Predictions of a model fitted to DFT for real and hypothetical materials (not first-principles results)

tetragonal SrLaFeO$_4$ in I4mm, #107 by ML-HSE06 → optical permittivity ε$_{opt}$ 4.58
a-BSiBaO$_x$N$_y$ (B:Si:Ba = 43:40:17, O:N = 50:50) by ML-r²SCAN+rVV10 (remark: a learned potential made the glass) → E$_{form}$ -1.94 eV atom⁻¹
rhombohedral Hf$_4$TaMo$_7$ in R-3m, #166 by ML-r²SCAN → estimated bandgap energy 0.00 eV
orthorhombic BaCuVO$_3$(PO$_4$) in Pnma, #62 by ML-r²SCAN+U → conduction-band effective mass 13.2 m_0
orthorhombic ScPS in Pnma, #62, (101) surface, from the bulk band edges by ML-r²SCAN → valence band maximum below the vacuum level 4.38 eV
monoclinic Ce$_5$Br$_8$ in C2/m, #12 by ML-r²SCAN+rVV10 → bulk elastic modulus 18.8 GPa
orthorhombic Fe$_3$B in Cmcm, #63, (041) surface by ML-r²SCAN → surface energy γ 2.70 J/m^2
tetragonal Fr$_2$MgSnTe$_4$ in I-42m, #121 by ML-r²SCAN+rVV10 → effective mass of holes 1.01 m_0